Output of a DFT surrogate for possibly hypothetical materials:

With ML-r2SCAN+rVV10, we obtain for Al3In3Te2S2 (Aem2) a formation energy of -0.57 eV/atom.
With ML-r2SCAN, we obtain for the NbTa–a-HfO2 interface, with 2 O/nm² at the interface (remark: a learned potential made the glass; this method failed a lab check) an effective work function of 3.85 eV.
With ML-r2SCAN with HSE06 band edges, we obtain for O-terminated diamond(100) covered by Mo2C (remark: this method failed a lab check) an electron barrier of 3.28 eV.
Calculations on a (20-25) slab of Ca3La3Ga2 (R-3m) with ML-r2SCAN yield a surface energy of 0.72 J/m2.